Surrogate-model predictions (not simulated directly).

## In0.375Ga0.625As0.8125Sb0.1875/CdMgS (87.5% Cd), strained to Ge0.9Sn0.1 (001)
ML-HSE06 with spin–orbit coupling results
remark: this method failed a lab check
conduction band offset of Cd0.875Mg0.125S with respect to In0.375Ga0.625As0.8125Sb0.1875: -0.02 eV

## InGaAs (50% In)/GaP, strained to GaAs (001)
ML-HSE06 with spin–orbit coupling results
remark: this method failed a lab check
conduction band offset of GaP with respect to In0.5Ga0.5As: 0.38 eV

## In0.375Al0.25Ga0.375Sb/Hg0.375Cd0.625S0.3125Te0.6875, strained to InP (001)
ML-HSE06 with spin–orbit coupling results
remark: this method failed a lab check
conduction band offset of Hg0.375Cd0.625S0.3125Te0.6875 with respect to In0.375Al0.25Ga0.375Sb: -0.77 eV

## InGaSb (50% In)/In0.4375Al0.5Ga0.0625Sb, strained to GaSb (001)
ML-HSE06 with spin–orbit coupling results
remark: this method failed a lab check
conduction band offset of In0.4375Al0.5Ga0.0625Sb with respect to In0.5Ga0.5Sb: 0.49 eV

## In0.5Ga0.5As0.375P0.625/InP, strained to GaAs (001)
ML-HSE06 with spin–orbit coupling results
remark: this method failed a lab check
conduction band offset of InP with respect to In0.5Ga0.5As0.375P0.625: -0.12 eV

## ZnCdTe (62.5% Zn)/ZnCdTe (75% Zn), strained to GaSb (001)
ML-HSE06 with spin–orbit coupling results
remark: this method failed a lab check
conduction band offset of Zn0.75Cd0.25Te with respect to Zn0.625Cd0.375Te: 0.09 eV

## Ge/SiSn (6.25% Sn), strained to ZnSe (001)
ML-HSE06 with spin–orbit coupling results
remark: this method failed a lab check
conduction band offset of Si0.9375Sn0.0625 with respect to Ge: -0.51 eV

## InAs/CdS0.75Se0.125Te0.125, strained to InP0.6875Sb0.3125 (001)
ML-HSE06 with spin–orbit coupling results
remark: this method failed a lab check
conduction band offset of CdS0.75Se0.125Te0.125 with respect to InAs: 0.40 eV

## InAsSb (18.75% Sb)/Al0.1875Ga0.8125P0.875Sb0.125, strained to GaAs (110)
ML-HSE06 with spin–orbit coupling results
remark: this method failed a lab check
conduction band offset of Al0.1875Ga0.8125P0.875Sb0.125 with respect to InAs0.8125Sb0.1875: 0.86 eV

## SiGe (90.625% Ge)/Si, strained to GaAs (001)
ML-HSE06 with spin–orbit coupling results
remark: this method failed a lab check
conduction band offset of Si with respect to Si0.09375Ge0.90625: -0.72 eV

## AlAs/In0.0625Al0.875Ga0.0625As, strained to GaAs (001)
ML-HSE06 with spin–orbit coupling results
remark: this method failed a lab check
conduction band offset of In0.0625Al0.875Ga0.0625As with respect to AlAs: 0.06 eV

## Zn0.3125Cd0.6875S0.25Se0.5625Te0.1875/AlAs on GaSb(001)
ML-HSE06 with spin–orbit coupling results
remark: this method failed a lab check
conduction band offset of AlAs with respect to Zn0.3125Cd0.6875S0.25Se0.5625Te0.1875: 0.47 eV

## GaP/In0.5Al0.25Ga0.25P, strained to GaAs (001)
ML-HSE06 with spin–orbit coupling results
remark: this method failed a lab check
conduction band offset of In0.5Al0.25Ga0.25P with respect to GaP: 0.26 eV

## In0.125Ga0.875As0.5625P0.4375/AlGaAs (62.5% Al), strained to AlAs (001)
ML-HSE06 with spin–orbit coupling results
remark: this method failed a lab check
conduction band offset of Al0.625Ga0.375As with respect to In0.125Ga0.875As0.5625P0.4375: 0.22 eV

## In0.1875Al0.375Ga0.4375N/InGaN (25% In), strained to GaN (10−10)
ML-HSE06 with spin–orbit coupling results
remark: this method failed a lab check
conduction band offset of In0.25Ga0.75N with respect to In0.1875Al0.375Ga0.4375N: -0.50 eV

## In0.3125Ga0.6875As0.375Sb0.625/In0.8125Ga0.1875As0.375Sb0.625, strained to InAs (001)
ML-HSE06 with spin–orbit coupling results
remark: this method failed a lab check
conduction band offset of In0.8125Ga0.1875As0.375Sb0.625 with respect to In0.3125Ga0.6875As0.375Sb0.625: -0.11 eV

## In0.5625Al0.1875Ga0.25As/GaAsSb (37.5% Sb), strained to In0.375Ga0.625As (001)
ML-HSE06 with spin–orbit coupling results
remark: this method failed a lab check
conduction band offset of GaAs0.625Sb0.375 with respect to In0.5625Al0.1875Ga0.25As: 0.25 eV

## Al0.4375Ga0.5625N/In0.125Al0.5625Ga0.3125N on GaN(0001)
ML-HSE06 with spin–orbit coupling results
remark: this method failed a lab check
conduction band offset of In0.125Al0.5625Ga0.3125N with respect to Al0.4375Ga0.5625N: -0.26 eV

## In0.1875Ga0.8125P/Al0.75Ga0.25As0.625Sb0.375 on GaAs(001)
ML-HSE06 with spin–orbit coupling results
remark: this method failed a lab check
conduction band offset of Al0.75Ga0.25As0.625Sb0.375 with respect to In0.1875Ga0.8125P: -0.04 eV

## InGaSb (18.75% In)/In0.0625Al0.4375Ga0.5As0.375Sb0.625, strained to In0.6875Ga0.3125Sb (001)
ML-HSE06 with spin–orbit coupling results
remark: this method failed a lab check
conduction band offset of In0.0625Al0.4375Ga0.5As0.375Sb0.625 with respect to In0.1875Ga0.8125Sb: 0.16 eV

## GaN/In0.1875Al0.125Ga0.6875N, strained to GaN (0001)
ML-HSE06 with spin–orbit coupling results
remark: this method failed a lab check
conduction band offset of In0.1875Al0.125Ga0.6875N with respect to GaN: -0.38 eV

## Cd0.1875Mg0.8125S/In0.5Al0.3125Ga0.1875As on InP(001)
ML-HSE06 with spin–orbit coupling results
remark: this method failed a lab check
conduction band offset of In0.5Al0.3125Ga0.1875As with respect to Cd0.1875Mg0.8125S: -0.54 eV

## In0.25Al0.75As0.75Sb0.25/Al0.75Ga0.25As0.5Sb0.5, strained to InP (001)
ML-HSE06 with spin–orbit coupling results
remark: this method failed a lab check
conduction band offset of Al0.75Ga0.25As0.5Sb0.5 with respect to In0.25Al0.75As0.75Sb0.25: 0.10 eV

## AlGaAs (18.75% Al)/AlPSb (6.25% Sb), strained to GaAs (001)
ML-HSE06 with spin–orbit coupling results
remark: this method failed a lab check
conduction band offset of AlP0.9375Sb0.0625 with respect to Al0.1875Ga0.8125As: -0.44 eV

## Al0.6875Ga0.3125As0.5P0.5/GaAs, strained to In0.25Al0.75As (001)
ML-HSE06 with spin–orbit coupling results
remark: this method failed a lab check
conduction band offset of GaAs with respect to Al0.6875Ga0.3125As0.5P0.5: -0.13 eV

## AlGaP (81.25% Al)/Ge, strained to GaAs (001)
ML-HSE06 with spin–orbit coupling results
remark: this method failed a lab check
conduction band offset of Ge with respect to Al0.8125Ga0.1875P: 0.33 eV

## AlPSb (87.5% Sb)/Cd0.1875Mg0.8125Se0.75Te0.25, strained to InP (001)
ML-HSE06 with spin–orbit coupling results
remark: this method failed a lab check
conduction band offset of Cd0.1875Mg0.8125Se0.75Te0.25 with respect to AlP0.125Sb0.875: -0.25 eV

## InAsP (56.25% P)/In0.5625Al0.4375As0.625P0.375, strained to InP (110)
ML-HSE06 with spin–orbit coupling results
remark: this method failed a lab check
conduction band offset of In0.5625Al0.4375As0.625P0.375 with respect to InAs0.4375P0.5625: 0.40 eV

## In0.8125Al0.1875As0.5P0.5/In0.5625Ga0.4375As on GaSb(001)
ML-HSE06 with spin–orbit coupling results
remark: this method failed a lab check
conduction band offset of In0.5625Ga0.4375As with respect to In0.8125Al0.1875As0.5P0.5: -0.39 eV

## In0.0625Ga0.9375As0.5P0.5/Al0.375Ga0.625As0.125P0.875, strained to GaAs (001)
ML-HSE06 with spin–orbit coupling results
remark: this method failed a lab check
conduction band offset of Al0.375Ga0.625As0.125P0.875 with respect to In0.0625Ga0.9375As0.5P0.5: -0.22 eV

## ZnS/MgSe, strained to Zn0.5625Cd0.4375Se (001)
ML-HSE06 with spin–orbit coupling results
remark: this method failed a lab check
conduction band offset of MgSe with respect to ZnS: 0.47 eV

## CdSSe (37.5% Se)/InAlAs (37.5% In), strained to InP (001)
ML-HSE06 with spin–orbit coupling results
remark: this method failed a lab check
conduction band offset of In0.375Al0.625As with respect to CdS0.625Se0.375: 0.77 eV